Estimated by a model fitted to DFT

Crystal & Functional & Remark & Interfacial work of separation [J/m^2] \\
\hline
Fe2B(211) (I4/mcm)/TlBr(110) (Pm-3m) stack & estimated r2SCAN+rVV10 & this method failed a lab check: work of separation & 0.78 \\
Au(001) coating on ReB2(11−20) (rhenium diboride structure) & estimated r2SCAN+rVV10 & this method has passed no lab check, and failed one on pairs that react & 3.11 \\
BaO2(001) (I4/mmm)/KMgF3(100) (Pm-3m) stack & estimated r2SCAN+rVV10 & - & 1.14 \\
Cu2CdSnTe4(101) (I-42m)/GaN(11-20) (P63mc) stack & estimated r2SCAN+rVV10 & - & 0.8 \\
P21/c As2Se3(010) on Fm-3m SnF3(110) & estimated r2SCAN+rVV10 & - & 0.22 \\
I-42d CuAlTe2(001) on Pbam PbZrO3(001) & estimated r2SCAN+rVV10 & - & 0.49 \\
Pnma IrGe(001) on Pca21 ZrO2(100) & estimated r2SCAN+rVV10 & this method failed a lab check: work of separation & 1.09 \\
Mo(110) coating on V2O5(001) (shcherbinaite structure) & estimated r2SCAN+rVV10 & this method failed a lab check: a work of adhesion's change between two substrates & 2.48 \\
Pnma Pd3B(110) on I4/m Ta4N5(001) & estimated r2SCAN+rVV10 & - & 2.3 \\
Cmcm ScGe2(021) on Fd-3m ZrW2(110) & estimated r2SCAN+rVV10 & - & 4.1 \\
CoB(210) (Pnma)/Al(100) (Fm-3m) stack & estimated r2SCAN+rVV10 & - & 3.38 \\
ZrRh3(111) (Pm-3m)/Na3Sb(10-10) (P63/mmc) stack & estimated r2SCAN+rVV10 & this method failed a lab check: work of separation & 1.23 \\
C(0001) (P63/mmc)/BaAg2(011) (Imma) stack & estimated r2SCAN+rVV10 & - & 0.62 \\
RhSi(111) (P213)/Y4C5(010) (Pbam) stack & estimated r2SCAN+rVV10 & - & 3.5 \\
Ir(110) (Fm-3m)/BN(110) (F-43m) stack & estimated r2SCAN+rVV10 & this method failed a lab check: work of separation & 2.1 \\
LaRh2(111) (Fd-3m)/BaPdS2(110) (Cmcm) stack & estimated r2SCAN+rVV10 & this method failed a lab check: work of separation & 1.66 \\
CaMg2As2(10-11) (P-3m1)/Ca4As2O(101) (I4/mmm) stack & estimated r2SCAN+rVV10 & - & 1.38 \\
TaSb2(20-1) (C2/m)/GaSb(110) (F-43m) stack & estimated r2SCAN+rVV10 & this method failed a lab check: work of separation & 0.71 \\
Fe3O4(100) (Fd-3m)/KSmS2(10-14) (R-3m) stack & estimated r2SCAN+rVV10 & this method failed a lab check: work of separation & 1.03 \\
W(110) (Pm-3n)/RuIn3(101) (P42/mnm) stack & estimated r2SCAN+rVV10 & this method failed a lab check: work of separation & 4.1 \\
TaS2(0001) (P63/mmc)/TlInS2(0001) (P63/mmc) stack & estimated r2SCAN+rVV10 & this method failed a lab check: work of separation & 0.39 \\
Pt2Ge(11-21) (P-62m)/FeP2(001) (Pnnm) stack & estimated r2SCAN+rVV10 & this method failed a lab check: work of separation & 2.86 \\
Fm-3m LaSe(100) on Im-3m V(100) & estimated r2SCAN+rVV10 & - & 1.86 \\
CoGa3(100) (P42/mnm)/Zr(10-10) (P63/mmc) stack & estimated r2SCAN+rVV10 & - & 3.48 \\
Pm-3m TiIr3(110) on Pm-3m YMg(110) & estimated r2SCAN+rVV10 & - & 4.69 \\
ZnS(100) (F-43m)/Sr4As2O(001) (I4/mmm) stack & estimated r2SCAN+rVV10 & - & 1.1 \\
PtGe(011) (Pnma)/Pr2O2S(0001) (P-3m1) stack & estimated r2SCAN+rVV10 & this method failed a lab check: work of separation & 1 \\
SrP(10-10) (P-62m)/SrN6(011) (Fddd) stack & estimated r2SCAN+rVV10 & - & 0.75 \\
Fm-3m Fe3Al(100) on Pnma NiGe(001) & estimated r2SCAN+rVV10 & - & 3.63 \\
TiAl3(001) (I4/mmm)/K2SO4(001) (Pnma) stack & estimated r2SCAN+rVV10 & this method failed a lab check: work of separation & 0.37 \\
Pm-3m YbHg(110) on Cmcm SrSn(010) & estimated r2SCAN+rVV10 & - & 1.23 \\
Co(0001) (P63/mmc)/NbGa3(101) (I4/mmm) stack & estimated r2SCAN+rVV10 & - & 3.38 \\